Approximate values: calculated results with some random noise added.

Approximate r2SCAN+rVV10 with HSE06 band edges Ec − EF at the interface for Ag(001) on top of BaF2(110): 3.89 eV.
The Ec − EF at the interface that approximate r2SCAN with HSE06 band edges assigns to Ge(100) contacted by PdSb (remark: this method failed its lab check) is about 0.35 eV.
Within approximate HSE06, the transition level (0/+2) below Ec for a Mg–S defect pair (Mg_Si–S_O) in α-quartz SiO2 (P3221) comes to about 5.11 eV.
Our approximate HSE06 estimate of the E_bind (> 0 is attractive) for n-type limit, EF = Ec for a Cd–Fe defect pair (Cd_Ga–Fe_Ga) in GaN is -0.46 eV.
Method: approximate dielectric-dependent hybrid with spin–orbit coupling; property: valence band discontinuity ΔEv (positive if higher in Ba0.5Pb0.5Hf0.25Ti0.75O3); structure: the Ba0.5Pb0.5Hf0.25Ti0.75O3/KTaO3 interface, strained to CaZrO3 (001); value: about 0.5 eV.
The predicted E_mig for 3D diffusion for Ga migration by the interstitial mechanism in Al2O3 (R-3c, corundum, charge +1), using approximate HSE06, is 1.7 eV.
The approximate dielectric-dependent hybrid with spin–orbit coupling data give the valence band discontinuity ΔEv (positive if higher in SrHfO3) for the SrHfO3/LaScO3 interface, strained to LaScO3 (001) as about -0.6 eV.
As for Pb in place of Ge or Si at the interface of Si on Si0.75Ge0.25(001) (1.66×10¹⁴ per cm²) (remark: the alloy is an ordered stand-in), the change in the band-edge discontinuities (silicon minus Si0.75Ge0.25) with approximate HSE06 comes out at about 0.00 eV.
Checked the approximate r2SCAN valence band discontinuity ΔEv (positive if higher in Ge) for the Ge/Si(111) interface and got about 0.7 eV.
In the case of a BiTeCl/PtO2 heterobilayer (remark: this method failed a lab check: barrier for holes), the valence band discontinuity ΔEv (positive if higher in PtO2) from approximate r2SCAN+rVV10 with HSE06 band edges is -1.20 eV.
Estimated segregation energy relative to the bulk for the Al-doped a-Ti0.33Si0.67/Si contact (sample 3, dopant on Si site 1 in plane 2, with 4 Si neighbors) (approximate r2SCAN (VASP, relaxed)): about -0.70 eV.
The table lists the approximate HSE06 E_bind (> 0 is attractive) for neutral defects for a Sr–Ti defect pair (Sr_Hf–Ti_Hf) in ordered Hf0.5Zr0.5O2 (Pc, an ordered alloy) (remark: the host may rearrange around Sr_Hf–Ti_Hf(0)) as 0.07 eV.
The approximate HSE06 functional places the double donor level (+1/+2) above Ev for a F–vacancy defect pair (F_O–V_In) in bixbyite In2O3 (remark: the host may rearrange around F_O–v_In(+2); the host may rearrange around F_O–v_In(+1)) at about 0.67 eV.
Evaluating the conduction band discontinuity ΔEc (positive if higher in InSe) for an InSe/HfNI heterobilayer with approximate r2SCAN+rVV10 with HSE06 band edges gives about -0.23 eV.
